Values estimated by a neural network for materials that may not exist.

compound & space group & case & method & result \\
\hline
Sr3Ga2In2 intermetallic & Immm & - & ML-DFT (r2SCAN) & width of hyperbolic range 0.079 eV \\
Si18H16F4N2 & P-1 & - & ML-r²SCAN + SOC & conduction spin splitting coefficient α 0.0000 eV Å \\
Zr(HPO3)2 (zirconium phosphite) & P-3m1 & - & ML-r²SCAN+rVV10 & transverse sound speed 2.95 km/s \\
Cs4TiV2I8Br4 & Cc & - & ML-r²SCAN+U+rVV10 & hole mass (along c) 5.2 m_e \\
Ga2PoO4Se & P4/mmm & - & ML-r²SCAN + SOC & valence spin splitting coefficient α 0.0000 eV Å \\
Sc2Fe3Co2 & C2/m & - & ML-DFT (r2SCAN) & transverse sound speed 3.02 km/s \\
BaGa3VO8 (barium gallium vanadium oxide) & Cm & - & ML-r²SCAN + SOC & conduction spin splitting coefficient α 0.0694 eV Å \\
KCr2F4 (potassium chromium fluoride) & C2/c & - & ML-r²SCAN shifted to the HSE06 gap & refractive index at 589 nm 1.69 \\
CuIn2AsS2 & P2/c & - & ML-DFT (r2SCAN) & elastic constant (C33) 89 GPa \\
MgNi2SeO6 & P21/c & - & ML-r²SCAN+U & mean sound speed 4.61 km/s \\
LiScS2 (lithium scandium sulfide) & R-3m & nitrogen substituting for sulfur & ML-r²SCAN+rVV10, against HSE06's band edges & defect's deepest level, from the nearer band edge 0.416 eV \\
Pd3MgAu intermetallic & P21/m & - & ML-DFT (r2SCAN) & mean interband ε2 from 800 to 2500 nm 36.9 \\
Li2FeF4 (lithium iron fluoride) & P4/mmm & - & ML-DFT (r2SCAN) & volume 10.4 Å³ per atom \\
Fe5(SbO4)4 & P-1 & - & ML-r²SCAN+U & estimated least direct gap 0.93 eV \\
ordered Mg0.2Cd0.8Se & I-4 & - & ML-DFT (r2SCAN) & electron Frohlich coupling 0.49 \\
NaSrGdH6 & C2/c & - & ML-DFT (r2SCAN) & distance to the next valence band of its spin 0.063 eV \\
BaCaLa2Se4 & P2/m & - & ML-r²SCAN+rVV10 & rms Fermi velocity 5.93 ×10⁵ m/s \\
Ta2Ti intermetallic & P-3m1 & - & ML-DFT (r2SCAN) & cohesive energy 6.82 eV/atom \\
IrMo2U intermetallic & F-43m & - & ML-DFT (r2SCAN) & interband ε2 (1.5 eV) 44.8 \\
Mg4Al15Sn & P4/mmm & - & ML-DFT (r2SCAN) & wavelength (dip in reflectance) 679 nm \\
NiOs(PO4)2 & C2/m & - & ML-r²SCAN shifted to the HSE06 gap & refractive index at 589 nm 2.13 \\
Sr2Al3In6Ga2Au2 & I-4m2 & - & ML-DFT (r2SCAN) & lowest plasma frequency 2.59 eV \\
silver chloride (100)/copper indium diselenide (110) interface & - & - & ML-r²SCAN+rVV10 with HSE06 band edges & conduction offset (film less substrate) 0.58 eV \\
N2P & C2/m & - & ML-r²SCAN + SOC & valence spin splitting 0.00 meV \\